{"formula": "Co(10-11) (P6_3/mmc)/KCl(100) (Fm-3m) interface", "xc": "ML-r2SCAN+rVV10 with HSE06 band edges", "remark": "this method failed a lab check", "n-type Schottky barrier height [eV]": 2.3}
{"formula": "non-crystalline Te-Se-Sb (38 at.% Se and 11 at.% Sb, balance Te)", "xc": "an ML model of a learned potential", "volumetric mass density [g/cm3]": 5.4}